{"formula": "SrZr0.25Ti0.75O3/silver niobate on a (001) SrTiO3 substrate", "xc": "an ML model of a dielectric-dependent hybrid + SOC", "remark": "this method failed a lab check", "electron barrier from the first layer into the second [eV]": -0.67}